Estimated by a model fitted to DFT

At the ML-r2SCAN meta-GGA level, Hf migration by the vacancy mechanism in SiC (F-43m) (3C, on C's site, paired with a vacancy of C, charge 0) shows a migration barrier of 5.46 eV.